Estimated by a model fitted to DFT

Q: What does estimated r2SCAN+rVV10 give for Ni(111) on Mo2C(101) (ζ-Fe2N structure) (remark: this method has passed no lab check, and failed one on pairs that react)?
A: The work of separation W_sep is 4.12 J m⁻².

Q: What does estimated r2SCAN+rVV10 give for a cubic CuI (110)/hexagonal SrP (10-10) stack?
A: The work of separation W_sep is 0.9 J m⁻².

Q: What does estimated r2SCAN+rVV10 give for a cubic ZrB12 (100)/orthorhombic MgSiN2 (010) stack (remark: this method failed a lab check: work of separation)?
A: The work of separation W_sep is 3.42 J m⁻².

Q: What does estimated r2SCAN+rVV10 give for the Ba (110)–AlF3 (11−20) interface (remark: this method failed a lab check: a work of adhesion's change between two substrates)?
A: The work of separation W_sep is 0.61 J m⁻².

Task: estimate the estimated r2SCAN+rVV10 result for a hexagonal CdS (11-20)/cubic PbSe (111) stack.
Answer: work of separation W_sep 0.46 J m⁻²

Task: estimate the estimated r2SCAN+rVV10 result for the Rh (001)–TaSi2 (10−11) interface (remark: this method has passed no lab check, and failed one on pairs that react).
Answer: work of separation W_sep 5.09 J m⁻²

Q: What does estimated r2SCAN+rVV10 give for a trigonal V6C5 (0001)/orthorhombic SrCO3 (100) stack (remark: this method failed a lab check: work of separation)?
A: The work of separation W_sep is 1.08 J m⁻².

Task: estimate the estimated r2SCAN+rVV10 result for a tetragonal TaMoN (001)/cubic NbO (100) stack.
Answer: work of separation W_sep 3.65 J m⁻²

Task: estimate the estimated r2SCAN+rVV10 result for F-43m InP(110) on R-3m NaLuS2(10-14).
Answer: work of separation W_sep 0.6 J m⁻²

Task: estimate the estimated r2SCAN+rVV10 result for an orthorhombic IrGe (011)/hexagonal Tc (0001) stack.
Answer: work of separation W_sep 3.51 J m⁻²

Task: estimate the estimated r2SCAN+rVV10 result for a rhombohedral Ni3S2 (10-11)/tetragonal HfSiS (001) stack.
Answer: work of separation W_sep 0.55 J m⁻²

Q: What does estimated r2SCAN+rVV10 give for a Heusler Co2MnGe (110)/AuCu3-type TmIn3 (110) stack?
A: The work of separation W_sep is 2.46 J m⁻².